Estimates, from a fitted model

For each compound: ML-estimated bandgap [electron volts]; ML-estimated linear thermal expansivity [×10⁻⁶ K⁻¹]
BiRbSe4Si, 1.58, 23
AgBiPb0.7Sn0.3Se3, 0.44, 18
LiMgVO3.6S0.4, 3.04, 11
scandium gallium nitride Sc0.15Ga0.85N, 3.51, 4.7
Sr0.4Ca0.099La0.5FeBi0.001O3, 1.29, 12
PbH7Cl3O4, 4.52, 29
Pr0.9Er0.1AsSe, 0.84, 13
AgAsRb2S4, 2.16, 27
Eu3Se4Br0.5Cl0.5 (P-1, triclinic), 1.40, 16
Rb2NaVS4, 2.18, 30
GePRh (Pmn21, orthorhombic), 0.75, 9
GaN0.94As0.06 (P63mc), 2.74, 4.1
CeMgSeO, 1.60, 14
gallium mercury telluride Ga2HgTe4, 1.30, 10
Cd0.95N0.05O, 2.50, 13
dysprosium sodium antimonide DyNa3Sb2, 0.77, 23
potassium manganese chromium oxide K2MnCrO6, 1.54, 22
K0.03Rb1.97Cd3S4O12, 4.86, 19
barium thallium oxide Ba3Tl2O6, 1.84, 14
LiMnSnS4, 1.42, 14
Ba1.812H2.618I0.7Br0.3, 3.06, 21
K2Tl2Ge3As2S11, 2.38, 22
NaPS2, 2.57, 27
MoO2.17F0.83, 1.79, 18
BaLi2SiSe4, 3.21, 17
Ga0.68In0.32As0.37P0.63, 1.81, 5.9
F7YZr, 8.46, 9
Cd0.3Cu0.7HgSCl2, 1.92, 17
V3P2O9, 1.09, 10
K1.4Ag0.6O, 2.44, 27
Sr7Sm3P3O19, 5.65, 11
CsPb0.9Sn0.1I3, 1.63, 32